compound, space group, functional, result
Cs2Hf(RhO3)2, R-3m, ML-r2SCAN shifted to the HSE06 gap, n(E ⊥ c) at 589 nm 2.3
tetragonal GaHf2Pt, P4/mmm, ML-DFT-r2SCAN, reflectance (λ = 650 nm) 56 %